Surrogate-model predictions for known or invented materials (not simulated directly):

TbErAg2Se4 [Cmm2], Mg incorporated on the Tb sublattice by ML-DD-RSH-CAM (remark: further charges may be stable; 4f levels left out) => E(−/0) - E_VBM 0.00 eV
BeSiN2 [Cm], N vacancy by ML-HSE06 hybrid DFT (remark: further charges may be stable) => E(−/0) - E_VBM 4.86 eV
lanthanum oxide [P-3m1], N incorporated on the O sublattice by ML-r2SCAN with HSE06 band edges (remark: further charges may be stable) => E(−/0) - E_VBM 2.21 eV
K2GaTeCl10F [Pnnm], Mn incorporated on the Ga sublattice by ML-r2SCAN+rVV10 with HSE06 band edges (remark: further charges may be stable) => E(−/0) - E_VBM 2.12 eV
antimony telluride [R-3m], P incorporated on the Te sublattice by ML-r2SCAN+rVV10 with HSE06 band edges (remark: further charges may be stable) => E(−/0) - E_VBM 0.00 eV
Mg2CdZn2Te5 [I-4m2], Li incorporated on the Mg sublattice by ML-r2SCAN+rVV10 with HSE06 band edges (remark: further charges may be stable) => E(−/0) - E_VBM 0.18 eV
InGa3As4 [P-43m], Mg on In's site by ML-DD-RSH-CAM (remark: further charges may be stable) => E(−/0) - E_VBM 0.01 eV
ScZnPO [P4/nmm], Mg incorporated on the Sc sublattice by ML-HSE06 hybrid DFT (remark: further charges may be stable) => E(−/0) - E_VBM 0.00 eV
Ca6GeO8 [Fm-3m], Ge interstitial by ML-HSE06 hybrid DFT (remark: further charges may be stable) => E(−/0) - E_VBM 4.33 eV
lithium calcium germanate [I-42m], Al incorporated on the Ge sublattice by ML-HSE06 hybrid DFT (remark: further charges may be stable) => E(−/0) - E_VBM 1.20 eV
bismuth antimonate [I4_1/a], Sb interstitial by ML-r2SCAN with HSE06 band edges (remark: further charges may be stable) => E(−/0) - E_VBM 3.06 eV
BaZn2As2 [Pnma], Si incorporated on the As sublattice by ML-r2SCAN with HSE06 band edges (remark: further charges may be stable) => E(−/0) - E_VBM 0.01 eV